Properties predicted by machine learning for known or invented materials:

Calculations on the Ga0.25Al0.75P/AlP0.6875As0.3125 interface, pseudomorphic on GaAs(110) with ML-HSE06 + SOC (remark: this method failed a lab check) yield a CBO (second layer − the first layer) of -0.03 eV. With ML-HSE06 + SOC, we obtain for the Al0.3125In0.6875As/Mg0.5Cd0.5S interface, pseudomorphic on InAs(001) (remark: this method failed a lab check) a CBO (second layer − the first layer) of 0.40 eV. Calculations on the Ge0.4375Si0.5625/Ge0.5Si0.5 interface, pseudomorphic on Si(001) with ML-HSE06 + SOC (remark: this method failed a lab check) yield a CBO (second layer − the first layer) of 0.03 eV. With ML-HSE06 + SOC, we obtain for the GaSb0.75As0.25/Al0.9375Ga0.0625As0.625P0.375 interface, pseudomorphic on InP(001) (remark: this method failed a lab check) a CBO (second layer − the first layer) of -0.21 eV. With ML-HSE06 + SOC, we obtain for the Al0.125In0.875As/Al0.75In0.25As interface, pseudomorphic on GaAs0.6875Sb0.3125(001) (remark: this method failed a lab check) a CBO (second layer − the first layer) of 0.82 eV. With ML-HSE06 + SOC, we obtain for the Ga0.9375In0.0625As/AlP0.125As0.875 interface, pseudomorphic on InP(001) (remark: this method failed a lab check) a CBO (second layer − the first layer) of 0.38 eV. With ML-HSE06 + SOC, we obtain for the Si0.6875Ge0.21875Sn0.09375/Si interface, pseudomorphic on Ge(110) (remark: this method failed a lab check) a CBO (second layer − the first layer) of -0.24 eV. With ML-HSE06 + SOC, we obtain for the Al0.875Ga0.125P0.1875Sb0.8125/Al0.125In0.875As interface, pseudomorphic on InAs(001) (remark: this method failed a lab check) a CBO (second layer − the first layer) of -1.00 eV. Calculations on the Sn0.0625Ge0.9375/Sn0.125Si0.875 interface, pseudomorphic on Si0.75Ge0.25(001) with ML-HSE06 + SOC (remark: this method failed a lab check) yield a CBO (second layer − the first layer) of -0.37 eV. Calculations on the In0.5Al0.5As0.3125P0.6875/Al0.875In0.125As interface, pseudomorphic on GaAs(001) with ML-HSE06 + SOC (remark: this method failed a lab check) yield a CBO (second layer − the first layer) of -0.05 eV. Calculations on the In0.5Ga0.5As0.75Sb0.25/Al0.4375In0.5625As interface, pseudomorphic on AlSb(001) with ML-HSE06 + SOC (remark: this method failed a lab check) yield a CBO (second layer − the first layer) of 0.38 eV. Calculations on the InP0.5625As0.4375/GaSb0.5As0.5 interface, pseudomorphic on GaP0.25Sb0.75(110) with ML-HSE06 + SOC (remark: this method failed a lab check) yield a CBO (second layer − the first layer) of 0.24 eV.